Task: estimate the ML-HSE result for EuCl2 (P-3m1, no. 164).
Answer: predicted Eg (with SOC) 2.88 eV

Task: estimate the ML-r2SCAN with HSE06's shift result for amorphous Si45Mg35Ta20 oxide (remark: a learned potential made the glass; this method failed a lab check).
Answer: optical constant n at 633 nm 1.691

Task: estimate the ML-r²SCAN result for SrMg2RhNi (P4/mmm).
Answer: reflectivity (450 nm) 45.8 %

Q: What does ML-r²SCAN give for YCo3 (R-3m)?
A: The zero-point vibrational energy is 30.7 meV/atom.